{"formula": "La2PtZn3", "sg": "Fmmm", "xc": "ML-r²SCAN", "ρ_0λ along the best axis [×10⁻¹⁶ Ω m²]": 14.1}
{"formula": "AsInRu", "sg": "Pnma", "xc": "ML-r²SCAN", "ρ_0λ along the best axis [×10⁻¹⁶ Ω m²]": 17.7}
{"formula": "CuIrTiZn", "sg": "I-4m2", "xc": "ML-r²SCAN", "ρ_0λ along the best axis [×10⁻¹⁶ Ω m²]": 28.9}
{"formula": "La3Co2Sn3", "sg": "C2/m", "xc": "ML-r²SCAN", "ρ_0λ along the best axis [×10⁻¹⁶ Ω m²]": 25.7}
{"formula": "Al2CuRh3", "sg": "P-3m1", "xc": "ML-r²SCAN", "ρ_0λ along the best axis [×10⁻¹⁶ Ω m²]": 11.5}
{"formula": "Ag6Ga3Zn2", "sg": "P-6m2", "xc": "ML-r²SCAN", "ρ_0λ along the best axis [×10⁻¹⁶ Ω m²]": 10.5}
{"formula": "CSbScTi", "sg": "P-3m1", "xc": "ML-r²SCAN", "ρ_0λ along the best axis [×10⁻¹⁶ Ω m²]": 9.9}
{"formula": "CrIr", "sg": "Imma", "xc": "ML-r²SCAN", "ρ_0λ along the best axis [×10⁻¹⁶ Ω m²]": 8.0}
{"formula": "AsCu2SSe2", "sg": "Cmc21", "xc": "ML-r²SCAN", "ρ_0λ along the best axis [×10⁻¹⁶ Ω m²]": 20.5}
{"formula": "Mo2Sb3Ti4", "sg": "C2/m", "xc": "ML-r²SCAN", "ρ_0λ along the best axis [×10⁻¹⁶ Ω m²]": 20.0}
{"formula": "Cr2MnNa3Se6", "sg": "C2/m", "xc": "ML-r²SCAN", "ρ_0λ along the best axis [×10⁻¹⁶ Ω m²]": 60.0}
{"formula": "BaGaMgPt2", "sg": "Imm2", "xc": "ML-r²SCAN", "ρ_0λ along the best axis [×10⁻¹⁶ Ω m²]": 13.4}